Estimates, from a fitted model

For each compound: ML-estimated band gap [electron volts]; ML-estimated formation enthalpy [eV/atom]; ML-estimated volume per atom [Å³/atom]
AlLi3As2 | 1.87 -0.78 17.8
Ni0.96Fe0.04O | 3.69 -1.27 9.1
MoIn4ZnY2O13 | 3.12 -2.38 12.4
hexagonal CuO0.98F0.02 (P63mc, #186) | 1.65 -0.81 10.7
Er0.67Sc0.33PO4 | 7.01 -3.35 11.6
Ge3La4O6Te6 | 1.16 -2.05 23
ZnTe0.95S0.05 | 2.21 -0.62 28
Mo0.96W0.04O3 | 2.86 -1.95 13.1
rhombohedral KTlSe2O8 (R32, #155) | 3.10 -1.03 15.2
AlKBr4 | 5.75 -1.67 35
SrCsO3 | 4.21 -1.85 19.1
Ga2P0.2S2.8 | 2.88 -0.95 22
Cs4Sb2CdBr12 | 2.47 -1.35 37
CoVTe2O8 | 2.18 -1.52 12.8
Ag2SnC4O8 | 3.34 -1.08 13.3
Tm10Te14O | 1.00 -1.66 31
Zn12Ge17B8S58 | 3.10 -0.63 21
Na2MgSi0.8Ge0.2O4 | 5.51 -2.71 12.7
Tb0.92Er0.08BO3 | 6.32 -3.43 11.3
V4Cr1.94Al0.06O13 | 2.42 -2.35 13.8
Li0.9Rb0.1GaS2 | 3.92 -1.24 20
ZnSe0.41Mo0.59O4 | 3.91 -1.63 13.8
FeGdKF6 | 4.00 -3.43 14.7
K2NaGa3Se6 | 2.63 -1.08 27